Surrogate-model predictions

* Pm-3m LuMg(111) on Fm-3m ThN(111): ML-r2SCAN+rVV10 work of separation 2.1 J/m²
* SrNbO3(100)/NbSi2(10-10) interface: ML-r2SCAN+rVV10 work of separation 2.7 J/m²
* CaGe2O5(100)/WO3(001) interface: ML-r2SCAN+rVV10 work of separation 0.7 J/m²
* SrPd5(0001)/hexagonal MoTe2(0001) interface: ML-r2SCAN+rVV10 (remark: this method failed a lab check: work of separation) work of separation 1.6 J/m²
* TiN(100)/ScGe2(010) interface: ML-r2SCAN+rVV10 work of separation 1.5 J/m²
* Ibam Ba2ZnAs2(010) on F-43m YPtSb(100): ML-r2SCAN+rVV10 work of separation 1.3 J/m²
* NdGa2(10-11)/Zr2InN(0001) interface: ML-r2SCAN+rVV10 work of separation 3 J/m²
* Pnma Ir3Si4(100) on Pnma Ir2Si(001): ML-r2SCAN+rVV10 work of separation 4 J/m²
* Cr2AlC(0001)/RbO(011) interface: ML-r2SCAN+rVV10 (remark: this method failed a lab check: work of separation) work of separation 0.8 J/m²
* TiAl3(101)/PtTe(0001) interface: ML-r2SCAN+rVV10 work of separation 1.6 J/m²
* Ti3AlC(100)/ScN(100) interface: ML-r2SCAN+rVV10 (remark: this method failed a lab check: work of separation) work of separation 2.2 J/m²
* HfN(100)/K3AuO(100) interface: ML-r2SCAN+rVV10 (remark: this method failed a lab check: work of separation) work of separation 0.6 J/m²
* Y2C(0001)/SrS(100) interface: ML-r2SCAN+rVV10 (remark: this method failed a lab check: work of separation) work of separation 0.6 J/m²
* Ag(100)/Zr5Al3C(0001) interface: ML-r2SCAN+rVV10 work of separation 2.6 J/m²
* Sc5Ge3(10-10)/AgBr(110) interface: ML-r2SCAN+rVV10 (remark: this method failed a lab check: work of separation) work of separation 2.2 J/m²
* Fm-3m Ir(110) on Pnma YCuS2(001): ML-r2SCAN+rVV10 (remark: this method failed a lab check: work of separation) work of separation 1.6 J/m²